Values estimated by a neural network for possibly hypothetical materials (not simulated directly):

ML-r2SCAN+rVV10 with HSE06 band edges run on ordered Cd0.75Zn0.25Te in I-42m, #121, antisite Cd on the Te sublattice (Cd_Te), at the allowed chemical potentials that minimize its formation energy (remark: further charges may be stable) finished: formation energy with Fermi level in mid gap = 2.15 eV
ML-r2SCAN with HSE06 band edges run on ordered Ga0.25Al0.75As in P-43m, #215, H interstitial defect (H_i), at the allowed chemical potentials that minimize its formation energy (remark: further charges may be stable) finished: formation energy with Fermi level in mid gap = 2.05 eV
ML-r2SCAN with HSE06 band edges run on Cu2GaAlSe4 in I-42m, #121, Pt on the Al site (Pt_Al), at the allowed chemical potentials that minimize its formation energy (remark: further charges may be stable) finished: formation energy with Fermi level in mid gap = 1.61 eV
ML-r2SCAN with HSE06 band edges run on MgCdTi2O6 in R3, #146, O self-interstitial (O_i), at the allowed chemical potentials that minimize its formation energy (remark: further charges may be stable) finished: formation energy with Fermi level in mid gap = 2.79 eV
ML-r2SCAN with HSE06 band edges run on CdBi2O4 in C2/c, #15, H on the O site (H_O), at the allowed chemical potentials that minimize its formation energy (remark: further charges may be stable) finished: formation energy with Fermi level in mid gap = 0.42 eV
ML-r2SCAN+rVV10 with HSE06 band edges run on KCdSb in P4/nmm, #129, Li on the Cd site (Li_Cd), at the allowed chemical potentials that minimize its formation energy (remark: further charges may be stable) finished: formation energy with Fermi level in mid gap = -0.06 eV
an ML model of the study of a defect (r2SCAN, against HSE06's band edges) run on BF3 in Cmcm, #63, Mg interstitial defect (Mg_i) (remark: further charges may be stable) finished: defect's formation energy in mid-gap, under the growth that favours it = 0.79 eV
ML-r2SCAN with HSE06 band edges run on Ba3Te2O9 in P6_3/mmc, #194, Sn on the Ba site (Sn_Ba), at the allowed chemical potentials that minimize its formation energy (remark: further charges may be stable) finished: formation energy with Fermi level in mid gap = 2.31 eV
ML-r2SCAN with HSE06 band edges run on Er3CuSnS7 in P63, Fe on Er's site, in the growth that favours it most (remark: further charges may be stable) finished: formation energy with Fermi level in mid gap = 1.36 eV
ML-r2SCAN with HSE06 band edges run on YCuSeS in Pmm2, P on S's site, in the growth that favours it most (remark: further charges may be stable) finished: formation energy with Fermi level in mid gap = 1.05 eV
ML-r2SCAN with HSE06 band edges run on K12BaNi2Ge3O15 in P2_1/c, #14, F on the O site (F_O), at the allowed chemical potentials that minimize its formation energy (remark: further charges may be stable) finished: formation energy with Fermi level in mid gap = 1.03 eV
ML-r2SCAN with HSE06 band edges run on Ca11Al14O32 in C2, N on O's site, in the growth that favours it most (remark: further charges may be stable) finished: formation energy with Fermi level in mid gap = 2.42 eV
an ML model of the study of a defect (r2SCAN, against HSE06's band edges) run on BeGeN2 in Pmc2_1, #26, Rb interstitial defect (Rb_i) (remark: further charges may be stable) finished: defect's formation energy in mid-gap, under the growth that favours it = 8.67 eV
an ML model of the study of a defect (r2SCAN, against HSE06's band edges) run on ordered Zr0.5Ti0.5O2 in Cmmm, #65, Ag interstitial defect (Ag_i) (remark: further charges may be stable) finished: defect's formation energy in mid-gap, under the growth that favours it = 3.33 eV
ML-r2SCAN with HSE06 band edges run on Lu2ZrO5 in Cmcm, #63, Ta on the Zr site (Ta_Zr), at the allowed chemical potentials that minimize its formation energy (remark: further charges may be stable) finished: formation energy with Fermi level in mid gap = -0.86 eV
ML-r2SCAN with HSE06 band edges run on Lu12SnO20 in I23, #197, I on the O site (I_O), at the allowed chemical potentials that minimize its formation energy (remark: further charges may be stable) finished: formation energy with Fermi level in mid gap = 2.71 eV
ML-r2SCAN with HSE06 band edges run on Ag3In2ScO6 in C2, #5, Ni on the Ag site (Ni_Ag), at the allowed chemical potentials that minimize its formation energy (remark: further charges may be stable) finished: formation energy with Fermi level in mid gap = 1.38 eV
an ML model of the study of a defect (r2SCAN, against HSE06's band edges) run on TiGeRuO6 in P-1, #2, O self-interstitial (O_i) (remark: further charges may be stable) finished: defect's formation energy in mid-gap, under the growth that favours it = 3.57 eV
ML-r2SCAN with HSE06 band edges run on alpha-CdP2, C on the P site (C_P), at the allowed chemical potentials that minimize its formation energy (remark: further charges may be stable) finished: formation energy with Fermi level in mid gap = 2.13 eV
ML-r2SCAN with HSE06 band edges run on Na3Ag2GeAsS7 in I-42m, #121, Na vacancy (V_Na), at the allowed chemical potentials that minimize its formation energy (remark: further charges may be stable) finished: formation energy with Fermi level in mid gap = 0.08 eV
an ML model of the study of a defect (r2SCAN+rVV10, against HSE06's band edges) run on ZnTe in P6_422, #181, N on the Te site (N_Te) (remark: further charges may be stable) finished: defect's formation energy in mid-gap, under the growth that favours it = 2.21 eV
an ML model of the study of a defect (r2SCAN+rVV10, against HSE06's band edges) run on Bi2OS2 in P4/nmm, interstitial Li (remark: further charges may be stable) finished: defect's formation energy in mid-gap, under the growth that favours it = 0.64 eV
an ML model of the study of a defect (r2SCAN+rVV10, against HSE06's band edges, with one trapped carrier's self-interaction removed) run on Cd2Zn2TeSe3 in C2, #5, Cu on the Zn site (Cu_Zn) (remark: further charges may be stable) finished: defect's formation energy in mid-gap, under the growth that favours it = 0.39 eV
ML-r2SCAN with HSE06 band edges run on ZrNbN3 in C222_1, #20, Si on the N site (Si_N), at the allowed chemical potentials that minimize its formation energy (remark: further charges may be stable) finished: formation energy with Fermi level in mid gap = 3.48 eV
ML-r2SCAN with HSE06 band edges run on MgSnAs2 in I-42d, #122, Co on the Sn site (Co_Sn), at the allowed chemical potentials that minimize its formation energy (remark: further charges may be stable) finished: formation energy with Fermi level in mid gap = 2.39 eV
ML-r2SCAN with HSE06 band edges run on AcZnIO6 in P312, #149, I self-interstitial (I_i), at the allowed chemical potentials that minimize its formation energy (remark: further charges may be stable) finished: formation energy with Fermi level in mid gap = 3.91 eV
an ML model of the study of a defect (r2SCAN, against HSE06's band edges) run on wadeite-type K2TiSi3O9, O vacancy (V_O) (remark: further charges may be stable) finished: defect's formation energy in mid-gap, under the growth that favours it = -0.31 eV
ML-r2SCAN with HSE06 band edges run on Nb3In2Bi4O16 in P-1, C on O's site, in the growth that favours it most (remark: further charges may be stable) finished: formation energy with Fermi level in mid gap = 4.10 eV
ML-r2SCAN+rVV10 with HSE06 band edges run on InSiTe3 in P-31m, #162, F on the Te site (F_Te), at the allowed chemical potentials that minimize its formation energy (remark: further charges may be stable) finished: formation energy with Fermi level in mid gap = 0.90 eV
ML-r2SCAN with HSE06 band edges run on Au2O(SeO3)2 in Pnma, #62, Au self-interstitial (Au_i), at the allowed chemical potentials that minimize its formation energy (remark: further charges may be stable) finished: formation energy with Fermi level in mid gap = 1.78 eV
ML-r2SCAN+rVV10 with HSE06 band edges run on YSbSe3 in P2_1/m, #11, Zr on the Y site (Zr_Y), at the allowed chemical potentials that minimize its formation energy (remark: further charges may be stable) finished: formation energy with Fermi level in mid gap = 0.46 eV
ML-r2SCAN with HSE06 band edges run on RaSeO3 in P1, O vacancy, in the growth that favours it most (remark: further charges may be stable) finished: formation energy with Fermi level in mid gap = 1.08 eV